Estimated by a model fitted to DFT

Formula; System; Theory; Association energy for Ag_Hf(-2) + Ag_Hf(-1) → Ag_Hf–Ag_Hf(-3) [eV]
polar orthorhombic HfO2; 1NN complex of substitutional Ag on the Hf site with Ag substituting for Hf; ML-HSE06; 0.63